# Estimates from a network trained on simulations for real and hypothetical materials

According to ML-HSE06 + SOC, Hg0.375Zn0.625Se/In0.25Al0.5625Ga0.1875As0.875Sb0.125 on InP(001) (remark: this method failed a lab check) has a hole barrier from Hg0.375Zn0.625Se into In0.25Al0.5625Ga0.1875As0.875Sb0.125 of -0.44 eV.
According to ML-HSE06 + SOC, the Al0.25In0.75P/In0.1875Al0.75Ga0.0625As0.8125Sb0.1875 heterojunction (substrate: In0.25Al0.75As(001)) (remark: this method failed a lab check) has a hole barrier from In0.75Al0.25P into In0.1875Al0.75Ga0.0625As0.8125Sb0.1875 of -0.50 eV.
At the ML-HSE06 + SOC level, the Mg0.0625Cd0.9375S/InP heterojunction (substrate: InP(001)) (remark: this method failed a lab check) shows a hole barrier from Cd0.9375Mg0.0625S into InP of -0.93 eV.
According to ML-HSE06 + SOC, ZnS0.25Te0.75/Hg0.0625Zn0.9375Se on GaAs(001) (remark: this method failed a lab check) has a hole barrier from ZnS0.25Te0.75 into Hg0.0625Zn0.9375Se of 0.89 eV.